Machine-learning estimates, not calculations

According to ML-predicted r²SCAN+rVV10, I4/mcm Cr5B3(101) on P4/nmm BiOCl(001) (remark: this method failed a lab check: work of separation) has a work of separation of 0.9 J/m².